Surrogate-model predictions (not simulated directly).

Formula & Symmetry & System & Theory & Remark & Result \\
\hline
Ca5 Mg1 Zn2 & I4/mcm, #140 & (110) surface plane & ML-r²SCAN & - & E_vac − EF 2.88 eV \\
LaAl22O34 & P-1 & - & ML-HSE & - & high-frequency dielectric constant 3.24 \\
Pm-3m Ti₃InN(111) on R-3m RbLaS₂(0001) & - & - & ML-r2SCAN+rVV10 with HSE06 band edges & this method failed a lab check & Schottky barrier height for electrons 3.12 eV \\
Al₀.₃₁₂₅Ga₀.₆₈₇₅As₀.₄₃₇₅P₀.₅₆₂₅/Ga₀.₈₇₅Al₀.₁₂₅As heterostructure (substrate: InP(001)) & - & - & ML-HSE06+SOC & this method failed a lab check & CBO (Al₀.₁₂₅Ga₀.₈₇₅As relative to Al₀.₃₁₂₅Ga₀.₆₈₇₅As₀.₄₃₇₅P₀.₅₆₂₅) -0.21 eV \\
Al1 Y2 Zr5 & I4/mcm, #140 & (312) surface plane & ML-r²SCAN & - & E_vac − EF 3.38 eV \\
LiV12Pd3Se6S18 & P-4m2 & neutral Pd vacancy, Pd-rich & ML-r²SCAN & - & defect formation energy 0.68 eV \\
Ag1 Au7 Rh4 Sc4 & I4/mmm, #139 & - & ML-r²SCAN & - & E_form -0.69 eV per atom \\
MgO(110) with a Na(110) overlayer & - & - & ML-r2SCAN+rVV10 & this method failed a lab check & interface separation energy 1.10 J m-2 \\
GaAs0.125Sb0.875/Zn0.6875Cd0.3125Se on InP(001) & - & - & ML-HSE06+SOC & this method failed a lab check & VBO (GaAs₀.₁₂₅Sb₀.₈₇₅ relative to Zn₀.₆₈₇₅Cd₀.₃₁₂₅Se) 1.57 eV \\
CuMnSbS4 & Imma & (101) surface & ML-r²SCAN & - & E_vac − EF 4.92 eV \\
Br1 O2 Pa1 & Cmcm, #63 & - & ML-r2SCAN+rVV10 & - & E_form -3.23 eV per atom \\
Ag1 F11 Nb2 & I4/mcm, #140 & - & ML-r²SCAN & - & conduction-band effective mass 10.6 m_0 \\
Ba3 Ge1 P4 & Pnma, #62 & - & ML-r2SCAN+rVV10 & - & isotopically pure average lattice thermal conductivity at 300 K (r2SCAN, BTE) 1.36 W/mK \\
GaAs0.75Sb0.25/In0.5625Al0.4375As on InP(001) & - & - & ML-HSE06+SOC & this method failed a lab check & CBO (In₀.₅₆₂₅Al₀.₄₃₇₅As relative to GaAs₀.₇₅Sb₀.₂₅) 0.16 eV \\
Ru1 Se6 Si2 Ti1 & R3, #146 & - & ML-HSE & - & estimated bandgap energy 1.33 eV \\
a-La₄₄Sb₂₁Se₂₁Te₁₄ & - & - & ML-r2SCAN+rVV10 & a learned potential made the glass & modulus of elasticity in tension 45.2 GPa \\
LaSe in contact with 3C-SiC(110) & - & - & ML-r2SCAN with HSE06 band edges & this method failed a lab check & Schottky barrier height for electrons 0.79 eV \\
CdTe/Zn₀.₅₆₂₅Hg₀.₄₃₇₅Te heterostructure (substrate: CdTe(110)) & - & - & ML-HSE06+SOC & this method failed a lab check & CBO (Hg₀.₄₃₇₅Zn₀.₅₆₂₅Te relative to CdTe) -0.49 eV \\
amorphous SiO₂/HfO₂ with a mixed-oxide dipole layer (75% V, 25% Ra) & - & - & ML-r²SCAN & a learned potential made the glass; this method failed a lab check; the HfO2 is largely crystalline & shift in threshold voltage -0.601 V \\
amorphous 66TiO₂–34PbO (mol%) & - & - & ML-r²SCAN & a learned potential made the glass & static dielectric constant 29.1 \\
Br6 Fr2 In1 Li1 & Fm-3m, #225 & - & ML-r2SCAN+rVV10 & - & estimated bandgap energy 2.11 eV \\
C7H6N4O2 & P21/c & (10-1) surface, from the bulk band edges & ML-r2SCAN+rVV10 & - & ionization potential 5.92 eV \\
boron (B) & Pnnm, #58 & Si_B & ML-HSE & further charges may be stable & charge-state transition level (+/0) referenced to the VBM 2.01 eV \\
BaCa3Hf4O12 & P1 & - & ML-HSE & - & high-frequency dielectric constant 3.90 \\